Read every value below as a machine-learned estimate of what the stated method would give, not as a calculation or measurement. Some random noise has been added.

Method: ML-r2SCAN+rVV10; property: relaxed separation work (lower of the values for leaving the impurity on the film or on the substrate); structure: the CuZn(110)-on-rock salt-type TaN(001) interface carrying 5.2 Ti atoms per square nanometre (remark: this method has passed no lab check, and failed one on pairs that react); value: about 3.31 J/m2.
The ML-HSE06 result for the defect-defect binding energy of rhombohedral LaAlO3 containing interstitial Hf and interstitial W as nearest neighbours (remark: all defects neutral) is about 2.2 eV.
Modelling a single Ru interstitial located at the Si(111)/PdGe (MnP type) boundary (remark: an idealized interface) with ML-r2SCAN, one finds that the solute segregation energy (energy with the dopant at its preferred interface site less that with it in the semiconductor) is -2.2 eV.
The entry for a pair of adjacent defects in bulk 2H-WSe2 comprising a single Cl atom replacing Se and a single As atom replacing Se records the ML-HSE06 defect binding energy (pair and separate parts all uncharged, positive means bound) as about 1.47 eV.
In the case of Sb substituting for Si paired with substitutional C on the Si site at nearest-neighbour distance in Si (Fd-3m) (remark: all defects neutral), the defect-pair binding energy from ML-HSE06 is 0.3 eV.
System: the Zn_i defect at an interface site in the Y5Ge3/Si(001) stack (remark: an idealized interface); functional: ML-r2SCAN; energy of segregation (dopant at the optimal interface site minus dopant in the semiconductor): about -1.3 eV.
For a system consisting of a single Zr interstitial paired with Bi substituting for W at nearest-neighbour distance in WSe2 (P63/mmc), the ML-HSE06 neutral binding energy (referenced to the two isolated neutral defects, positive if pairing is favoured) is 1.9 eV.
According to ML-HSE06, the defect binding energy (pair and separate parts all uncharged, positive means bound) for B occupying one In site as a nearest neighbour of substitutional Cu on the In site in In2O3 equals 0.2 eV.
Density functional theory with ML-HSE06 puts the neutral-pair binding energy for one Ag atom in place of a host Ge atom and substitutional Ti on the Ge site side by side in Ge at 0.63 eV.
